These calculated values have been blurred a little, so none is exact

Crystal; Symmetry; Case; Theory; Result
alpha-GaN; -; nearest-neighbor pair of interstitial Ga and substitutional C on the N sublattice; approximate HSE06; transition level above valence band (+2/0) 2.18 eV
corundum (Al2O3); -; F_O-Ge_Al complex; approximate HSE06; binding energy for E_F pinned at the valence band's top -0.37 eV
diamond cubic Si; Fd-3m; first-neighbour pair formed by the P-on-Si substitution and a single Au atom replacing Si; approximate HSE06; transition level above valence band (0/-1) 0.82 eV
m-HfO2; -; substitutional Sc on the Hf sublattice next to Ta replacing a Hf atom; approximate HSE06; binding energy (Fermi level at the conduction band's bottom) -0.19 eV